ML-r²SCAN predicts that SrHfZn12Ag3 in C2/m has a bulk modulus B0 of 87 GPa.
ML-r²SCAN gives CdBe₂Se₃ in Cmc2₁ an isotopically pure average lattice thermal conductivity at room temperature (r2SCAN, BTE) of 9.9 W/(m·K).
ML-r²SCAN+rVV10 predicts that Pb₄CaSe₅ in I4/mmm has a bulk modulus B0 of 54 GPa.
ML-r²SCAN predicts that a (011)-oriented Pd₂Ti surface in Immm has a work function of 4.50 eV.
ML-r²SCAN gives RbNpO₅S in P6₃/mmc (remark: without LO-TO splitting) a highest Γ-point phonon frequency of 1114 cm-1.
ML-r²SCAN+rVV10 predicts that non-crystalline Si₂₂.₇Ge₈.₃Sn₂.₃O₆₆.₇ (remark: a learned potential made the glass) has a mass density (ρ) of 2.83 g/cm³.
ML-r²SCAN predicts that non-crystalline Al₂₁.₆Sr₁₁.₄Si₇.₇O₅₉.₃ (remark: a learned potential made the glass) has an E_form of -3.18 eV/atom.
ML-r²SCAN gives CuNi₃Co₂ in P4/mmm a Drude plasma frequency calculated with r2SCAN of 6.64 eV.
ML-r²SCAN+rVV10 predicts that the (100) surface of C3H5ClCu2N4S in C2/c has a surface energy γ of 0.21 J m⁻².
ML-r²SCAN predicts that ZnCd₂Se₂S in Imm2 (remark: without LO-TO splitting) has a highest Γ-point phonon frequency of 291 cm-1.
ML-HSE06 + spin-orbit coupling gives the InP–In₀.₂₅Ga₀.₇₅As₀.₀₆₂₅Sb₀.₉₃₇₅ heterointerface grown on InP(001) (remark: this method failed a lab check) a conduction band offset (In₀.₂₅Ga₀.₇₅As₀.₀₆₂₅Sb₀.₉₃₇₅ relative to InP) of 0.36 eV.
ML-r²SCAN+rVV10 with HSE06 band edges predicts that SiO₂(101) (α-cristobalite type) covered by Cu₃Au(111) has an electron barrier height of 4.01 eV.
ML-r²SCANh predicts that Cu₂BaF₆ in P2₁/m has a total (electronic + ionic) dielectric constant of 8.0.
ML-r²SCAN gives the Sn/AlP(110) interface an interface energy per unit area of 0.77 J m⁻².
ML-r²SCAN with hybrid band edges predicts that a film of a-B₀.₇Si₀.₃ON₀.₄₃ on GaN (remark: a learned potential made the glass; this method failed a lab check) has a conduction band discontinuity (B₀.₇Si₀.₃O₁N₀.₄₃ minus GaN) of 4.13 eV.
an ML model of a dielectric-dependent hybrid + spin-orbit coupling predicts that the β-Al₀.₅In₀.₂₅Ga₁.₂₅O₃–β-(Al₀.₇₅Ga₀.₂₅)₂O₃ heterointerface grown on β-Al₀.₇₅In₀.₂₅GaO₃(001) (remark: this method failed a lab check) has a conduction band offset (β-Al₁.₅Ga₀.₅O₃ relative to β-Al₀.₅In₀.₂₅Ga₁.₂₅O₃) of 1.07 eV.